Surrogate-model predictions

Compound & Method & Remark & Work of separation [J/m²] \\
\hline
L10 NbIr(101)/cubic CdS(111)A stack & ML-predicted r2SCAN+rVV10 & this method failed a lab check: work of separation & 1.7 \\
fcc Cu(111)/hexagonal ZrB$_{2}$(10$\bar{1}$1) stack & ML-predicted r2SCAN+rVV10 & - & 3.3 \\
cubic ScAl$_{3}$(110)/orthorhombic PbZrO$_{3}$(100) stack & ML-predicted r2SCAN+rVV10 & this method failed a lab check: work of separation & 1.2 \\
cubic Co$_{2}$MnGa(100)/palmierite-type Ba$_{3}$V$_{2}$O$_{8}$(01$\bar{1}$2) stack & ML-predicted r2SCAN+rVV10 & this method failed a lab check: work of separation & 1.1 \\
cubic ScPt(110)/α-Ti$_{2}$Se(100) stack & ML-predicted r2SCAN+rVV10 & - & 2.6 \\
cubic LaNi$_{2}$(111)/cubic SrO(100) stack & ML-predicted r2SCAN+rVV10 & this method failed a lab check: work of separation & 0.9 \\
cubic La(111)/tetragonal CuAlS$_{2}$(110) stack & ML-predicted r2SCAN+rVV10 & this method failed a lab check: work of separation & 1.7 \\
trigonal SrZn$_{2}$P$_{2}$(0001)/rhombohedral KErS$_{2}$(0001) stack & ML-predicted r2SCAN+rVV10 & - & 0.3 \\
Os(0001)/CdF$_{2}$(111) & ML-predicted r2SCAN+rVV10 & this method failed a lab check: a work of adhesion's change between two substrates & 1.2 \\
tetragonal Hf$_{3}$Ge$_{2}$(110)/tetragonal KAgO(101) stack & ML-predicted r2SCAN+rVV10 & this method failed a lab check: work of separation & 1.8 \\
Cu(001)/ZnAl$_{2}$O$_{4}$(001) & ML-predicted r2SCAN+rVV10 & this method failed a lab check: a work of adhesion's change between two substrates & 1 \\
tetragonal YB$_{4}$(100)/hexagonal Tc(0001) stack & ML-predicted r2SCAN+rVV10 & - & 3.1 \\
fcc Au(110)/cubic Co$_{2}$MnSi(111) stack & ML-predicted r2SCAN+rVV10 & - & 3.2 \\
rock-salt TbTe(100)/β-Mo$_{2}$N(101) stack & ML-predicted r2SCAN+rVV10 & - & 2.5 \\
cubic ZrRu(100)/tetragonal PdS(100) stack & ML-predicted r2SCAN+rVV10 & this method failed a lab check: work of separation & 4.2 \\
P42/mnm CoGa3(111) on Pm-3m TbHg(111) & ML-predicted r2SCAN+rVV10 & - & 2.6 \\
P-6m2 TaN(10-10) on P42/n Ag4SiO4(101) & ML-predicted r2SCAN+rVV10 & this method failed a lab check: work of separation & 1.3 \\
Ca(111)/α-cristobalite-structured SiO$_{2}$(101) & ML-predicted r2SCAN+rVV10 & this method failed a lab check: a work of adhesion's change between two substrates & 0.8 \\
Pa-3 PdAs2(100) on R-3m NiCl2(0001) & ML-predicted r2SCAN+rVV10 & this method failed a lab check: work of separation & 0.3 \\
P-62m CaAgAs(10-10) on Fm-3m Li2Se(111) & ML-predicted r2SCAN+rVV10 & - & 0.9 \\
Cu(001)/C49-structured TiSi$_{2}$(111) & ML-predicted r2SCAN+rVV10 & this method has passed no lab check, and failed one on pairs that react & 2.9 \\
orthorhombic PtSi(101)/hexagonal Nb$_{2}$GaC(0001) stack & ML-predicted r2SCAN+rVV10 & - & 4.4 \\
hcp Er(10$\bar{1}$0)/monoclinic Ta$_{2}$O$_{5}$(100) stack & ML-predicted r2SCAN+rVV10 & this method failed a lab check: work of separation & 2.7 \\
Ti(0001)/YVO$_{4}$(100) & ML-predicted r2SCAN+rVV10 & this method failed a lab check: a work of adhesion's change between two substrates & 2.9 \\